Estimated by a model fitted to DFT

| Crystal | Theory | Remark | Work of separation [J/m²] |
|---|---|---|---|
| thallium(10-11) grown on tin(110) | ML-r²SCAN+rVV10 | - | 1 |
| Nb3Te(111) grown on Sb2Te2Se(0001) | ML-r²SCAN+rVV10 | this method failed a lab check: work of separation | 2.3 |
| In6WO12(0001) grown on BaMg2Sb2(0001) | ML-r²SCAN+rVV10 | - | 1 |
| strontium(111) coating on zinc oxide (11−20) (wurtzite structure) | ML-r²SCAN+rVV10 | this method failed a lab check: a work of adhesion's change between two substrates | 1.6 |
| LiC(011) grown on thorium oxytelluride (001) | ML-r²SCAN+rVV10 | - | 0.3 |
| Ir2Si(001) grown on TiNb3O6(10-11) | ML-r²SCAN+rVV10 | this method failed a lab check: work of separation | 1.6 |
| Ti4O5(100) grown on tetragonal yttrium disilicide (103) | ML-r²SCAN+rVV10 | - | 1.9 |
| ThNi2(10-11) grown on ThRh3(100) | ML-r²SCAN+rVV10 | - | 4.4 |
| zinc(0001) coating on divanadium carbide (111) (ζ-Fe2N structure) | ML-r²SCAN+rVV10 | this method has passed no lab check, and failed one on pairs that react | 2.7 |
| pentavanadium trisilicide (101) grown on Hf2Ge(112) | ML-r²SCAN+rVV10 | - | 4.2 |
| sodium(110) grown on tetragonal hafnium oxide (001) | ML-r²SCAN+rVV10 | this method failed a lab check: work of separation | 0.9 |
| LaCu2(10-11) grown on Bi2TeO6(010) | ML-r²SCAN+rVV10 | this method failed a lab check: work of separation | 3.1 |
| Fm-3m Ag(111) on Cmcm CrB(021) | ML-r²SCAN+rVV10 | - | 2.8 |
| cobalt aluminide (100) grown on platinum manganese (110) | ML-r²SCAN+rVV10 | - | 4.8 |
| Pt2Si3(0001) grown on PdCu3(111) | ML-r²SCAN+rVV10 | - | 3 |
| trititanium aluminide (0001) grown on potassium phosphide (10-10) | ML-r²SCAN+rVV10 | this method failed a lab check: work of separation | 0.8 |
| ruthenium(10-11) grown on niobium(110) | ML-r²SCAN+rVV10 | - | 5.7 |
| HoTl(100) grown on iron disulfide (100) | ML-r²SCAN+rVV10 | this method failed a lab check: work of separation | 3.5 |
| lanthanum indate (001) grown on calcium chloride (010) | ML-r²SCAN+rVV10 | - | 1.2 |
| Sr2ZnN2(001) grown on strontium sulfide (100) | ML-r²SCAN+rVV10 | - | 0.5 |
| tetrairon nitride (111) grown on disilicon dinitride oxide (110) | ML-r²SCAN+rVV10 | this method failed a lab check: work of separation | 2.6 |
| Fm-3m MgS(100) on R-3m Ca2AsI(0001) | ML-r²SCAN+rVV10 | - | 0.2 |
| MgBe2N2(10-11) grown on CaCd2As2(10-11) | ML-r²SCAN+rVV10 | - | 0.4 |
| hafnium(0001) coating on niobium nitride (110) (rock salt structure) | ML-r²SCAN+rVV10 | this method has passed no lab check, and failed one on pairs that react | 4.2 |